Surrogate-model predictions

Compound  Method  Remark  Result
orthorhombic BeSiN2 (100)/orthorhombic Si2N2O (100)  ML-predicted r2SCAN+rVV10  -  interface separation energy 3.87 J/m^2
cubic YZn (110)/cubic Li2S (111)  ML-predicted r2SCAN+rVV10  this method failed a lab check: work of separation  interface separation energy 0.81 J/m^2
cubic YIr2 (111)/hexagonal Sc2O2S (0001)  ML-predicted r2SCAN+rVV10  this method failed a lab check: work of separation  interface separation energy 1.67 J/m^2
tetragonal TiAlN2 (001) [rock salt (100)]/pyrite-type CuS2 (100)  ML-predicted r2SCAN+rVV10  -  interface separation energy 2 J/m^2
monoclinic ZrTe3 (001)/cubic CoGa (110)  ML-predicted r2SCAN+rVV10  -  interface separation energy 1.43 J/m^2
orthorhombic PtGe2 (110)/trigonal SrMg2Bi2 (0001)  ML-predicted r2SCAN+rVV10  this method failed a lab check: work of separation  interface separation energy 0.97 J/m^2
Zn (0001)/Mo2C (111) (ζ-Fe2N type) interface  ML-predicted r2SCAN+rVV10  this method has passed no lab check, and failed one on pairs that react  work of interfacial separation per unit area 2.63 J/m^2
hexagonal Nb5N6 (10-10)/cubic HfW2 (100)  ML-predicted r2SCAN+rVV10  -  interface separation energy 4.9 J/m^2